Machine-learning estimates, not calculations

According to surrogate r2SCAN+rVV10, Pd (001) deposited on scheelite-type LiYF4 (101) (remark: this method failed a lab check: a work of adhesion's change between two substrates) has a work of separation (WoS) of 0.5 J m-2.

At the surrogate r2SCAN+rVV10 level, TiAl (101)/Ba2MgWO6 (110) (remark: this method failed a lab check: work of separation) shows a work of interfacial separation of 1.7 J m-2.

At the surrogate r2SCAN+rVV10 level, Ti4O5 (101)/Hf2S (10-10) shows a work of interfacial separation of 2.6 J m-2.

At the surrogate r2SCAN+rVV10 level, MnPd (110)/HgF2 (110) (remark: this method failed a lab check: work of separation) shows a work of interfacial separation of 2.5 J m-2.

At the surrogate r2SCAN+rVV10 level, Ag2F (10-10)/Ta2Si (101) shows a work of interfacial separation of 2.8 J m-2.

At the surrogate r2SCAN+rVV10 level, Al(001) on BiOCl(001) (matlockite structure) (remark: this method failed a lab check: a work of adhesion's change between two substrates) shows a work of separation (WoS) of 0.3 J m-2.

At the surrogate r2SCAN+rVV10 level, HoMg (110)/Nb2AlC (0001) shows a work of interfacial separation of 3.2 J m-2.

At the surrogate r2SCAN+rVV10 level, Nb3Sn (100)/Th2N2Te (101) (remark: this method failed a lab check: work of separation) shows a work of interfacial separation of 1.6 J m-2.

According to surrogate r2SCAN+rVV10, InSe (0001) [P6_3/mmc]/YVO4 (100) has a work of interfacial separation of 0.3 J m-2.

According to surrogate r2SCAN+rVV10, Ti2GaC (0001)/CaF2 (110) (remark: this method failed a lab check: work of separation) has a work of interfacial separation of 1 J m-2.

At the surrogate r2SCAN+rVV10 level, Na(110) on WO3(001) (monoclinic tungsten trioxide structure) (remark: this method failed a lab check: a work of adhesion's change between two substrates) shows a work of separation (WoS) of 1.8 J m-2.

According to surrogate r2SCAN+rVV10, TiSe (10-10)/Mo5Si3 (100) has a work of interfacial separation of 2.6 J m-2.

At the surrogate r2SCAN+rVV10 level, TiSi (001)/K (100) shows a work of interfacial separation of 0.8 J m-2.

At the surrogate r2SCAN+rVV10 level, P-3m1 La2O3(0001) on Immm Sr2PdO3(001) shows a work of interfacial separation of 1.2 J m-2.

At the surrogate r2SCAN+rVV10 level, I4/mmm La2BiO2(103) on Fm-3m Ca(100) shows a work of interfacial separation of 1.3 J m-2.

According to surrogate r2SCAN+rVV10, K(110) on TaN(10−11) (ε-TaN structure) (remark: this method has passed no lab check, and failed one on pairs that react) has a work of separation (WoS) of 1.1 J m-2.

According to surrogate r2SCAN+rVV10, Pb (100)/SrTl (110) has a work of interfacial separation of 1.1 J m-2.

At the surrogate r2SCAN+rVV10 level, ThRh3 (110)/NbB (010) shows a work of interfacial separation of 5.4 J m-2.

According to surrogate r2SCAN+rVV10, P4/mbm YB4(110) on Pmmn Cu3Al(021) has a work of interfacial separation of 3 J m-2.

At the surrogate r2SCAN+rVV10 level, Cu3Al (100)/MgSiN2 (100) (remark: this method failed a lab check: work of separation) shows a work of interfacial separation of 1.9 J m-2.

At the surrogate r2SCAN+rVV10 level, RuO2 (101)/CoGa (110) shows a work of interfacial separation of 2 J m-2.

At the surrogate r2SCAN+rVV10 level, HfRu (100)/Ti3AlC (100) shows a work of interfacial separation of 4.4 J m-2.

According to surrogate r2SCAN+rVV10, cubic PbTiO3 (100)/hexagonal MoS2 (0001) has a work of interfacial separation of 0.8 J m-2.

At the surrogate r2SCAN+rVV10 level, La4Ti3O12 (10-14)/AlGaAs2 (001) [zincblende (100)] shows a work of interfacial separation of 1.2 J m-2.

At the surrogate r2SCAN+rVV10 level, Cu(111) on PtCoO2(01−12) (delafossite structure) (remark: this method has passed no lab check, and failed one on pairs that react) shows a work of separation (WoS) of 2.2 J m-2.

According to surrogate r2SCAN+rVV10, Pm-3m Po(100) on Pm-3m LiTl(100) has a work of interfacial separation of 1.4 J m-2.

At the surrogate r2SCAN+rVV10 level, Mo5Si3 (101)/W5Si3 (101) shows a work of interfacial separation of 6.1 J m-2.

According to surrogate r2SCAN+rVV10, P6322 Ni3N(0001) on R-3m Ba2NF(0001) (remark: this method failed a lab check: work of separation) has a work of interfacial separation of 1.1 J m-2.

According to surrogate r2SCAN+rVV10, InP (110)/BeS (110) has a work of interfacial separation of 0.3 J m-2.

At the surrogate r2SCAN+rVV10 level, TiSi2 (010) [Cmcm]/fcc Co (100) shows a work of interfacial separation of 5.8 J m-2.

According to surrogate r2SCAN+rVV10, Co (0001) deposited on B-terminated aluminium diboride-type TiB2 (0001) (remark: this method has passed no lab check, and failed one on pairs that react) has a work of separation (WoS) of 5.2 J m-2.

At the surrogate r2SCAN+rVV10 level, Ge2As2Te5 (0001)/LiI (111) shows a work of interfacial separation of 0.3 J m-2.